All values below are estimates from a machine-learned model of what the named method would give, not calculations or measurements. Some random noise has been added.

The surrogate HSE06 functional places the binding energy (positive if they attract) (between neutral defects) for the P–Si complex (P_O–Si_Al) in theta-aluminum(III) oxide at 3.2 eV.
Turning to the complex formed when one molybdenum atom in an interstitial position joins a vacancy whose nearest neighbours include three Sb in germanium, the surrogate HSE06 interstitial binding energy (relative to the existing neutral cluster and a distant neutral interstitial, positive if bound) amounts to 1.84 eV.
Entry for a substitutional carbon impurity at the silicon site neighboring aluminum at an interstitial site in zinc blende Si0.5Ge0.5 (F-43m, compositionally ordered alloy): surrogate HSE06 pairing energy (neutral defects, positive means attraction) = 0.7 eV.
Next is interstitial hydrogen where a-TiO$_2$ meets Ge(001) (remark: an idealized interface; a learned potential made the glass), where surrogate r2SCAN puts the interface segregation energy (lowest-energy interface site minus semiconductor bulk site) at -2.12 eV.
Modelling the Co–S complex (Co_{i}–S_{Ge}) in zinc-blende Si0.5Ge0.5 (an ordered alloy) with surrogate HSE06, one finds that the binding energy (positive if they attract) (between neutral defects) is 1.3 eV.
Estimated work of separation for Ni(111)/lithium niobate-type LiTaO$_3$(11$\bar{2}$0) with oxygen at 11.1 atoms per nm² between film and substrate (remark: not checked against measurements) (surrogate r2SCAN): 0.04 J/m^2.
If you need the binding energy (positive if they attract) (between neutral defects) for As on O's site next to Na on Ti's site in anatase TiO2 (I41/amd), surrogate HSE06 gives 3.4 eV.
Entry for a nearest-neighbor Cuᵢ–Agᵢ pair in cubic zinc selenide: surrogate HSE06 association energy (positive means attraction) for neutral pair from neutral constituents = 0.6 eV.
[surrogate HSE06] The E_bind (neutral pair from neutral constituents, isolated defects minus complex) for the Ca_In-N_i complex in Ga1 In1 O4 Zn1 (P2/m, No. 10, an ordered alloy) is about 1.4 eV.
When the (Cr_i + Co_B) complex in BN (F-43m) is treated with surrogate HSE06, the binding energy (positive if they attract) (between neutral defects) is 3.2 eV.
Density functional theory with surrogate HSE06 puts the complex binding energy (positive if bound) for neutral defects for the Sᵢ-Ruᵢ complex in hafnon (hafnium silicate) at about 3.53 eV.
The surrogate HSE06 result for the binding energy (neutral pair from neutral constituents, > 0 is attractive) of an yttrium dopant on a boron site complexed with a boron self-interstitial in zincblende BN is 1.0 eV.
Using surrogate HSE06, we find that the E_b (neutral defects, isolated defects minus complex) for N on Ge's site next to Nb on Ge's site in zinc-blende SiGe (F-43m, an ordered alloy) is 0.7 eV.
